Q: What does ML-r2SCAN+rVV10 give for Cs2Ga2Te5 [C2/c, No. 15]?
A: The elastic shear modulus is 6.9 GPa.

Task: estimate the ML-r2SCAN meta-GGA result for a (1 0 1)-oriented surface of CaHg2Sb2 [I41/amd, No. 141].
Answer: surface formation energy 0.32 J m-2

Q: What does ML-r2SCAN+rVV10 with HSE06 band edges give for a cubic InAs(110)/tetragonal ZnGa2Te4(100) heterostructure?
A: The valence band offset of InAs with respect to ZnGa2Te4 is 0.24 eV.

Q: What does ML-r2SCAN+U and HSE06 give for CaGe2NiO6 [C2/c, No. 15]?
A: The clamped-ion dielectric permittivity ε(∞) is 3.39.

Task: estimate the ML-HSE06 with spin–orbit coupling result for Hg0.5Zn0.5S0.0625Se0.9375/Al0.375Ga0.625As0.1875Sb0.8125, strained to InP0.6875Sb0.3125 (001) (remark: this method failed a lab check).
Answer: valence band offset of Hg0.5Zn0.5S0.0625Se0.9375 with respect to Al0.375Ga0.625As0.1875Sb0.8125 -0.73 eV

Task: estimate the ML-r2SCAN+rVV10 result for a (1 1 3)-oriented surface of OZr2 [Fmmm, No. 69].
Answer: work function Φ 3.55 eV

Task: estimate the ML-r2SCAN with HSE06 band edges result for the interface between ScRh3 and 4H-SiC(0001) (remark: this method failed a lab check).
Answer: ΦBn 1.38 eV

Task: estimate the ML-r2SCAN meta-GGA result for La4Rh5Sc [P4/mmm, No. 123].
Answer: predicted VBM–CBM gap 0.00 eV